Estimated by a model fitted to DFT

ML-predicted r2SCAN+rVV10 run on Ca₂AsI(101̄4) grown on SrS(100) finished: work of separation per unit area = 1 J/m2
ML-predicted r2SCAN+rVV10 run on PdCoO₂(0001) grown on NdB₆(111) finished: work of separation per unit area = 4.3 J/m2
ML-predicted r2SCAN+rVV10 run on Nb₃Te₄(101̄0) grown on Si(100) (remark: this method failed a lab check: work of separation) finished: work of separation per unit area = 1.2 J/m2
ML-predicted r2SCAN+rVV10 run on MoB(001) grown on Li₂Se(111) (remark: this method failed a lab check: work of separation) finished: work of separation per unit area = 0.6 J/m2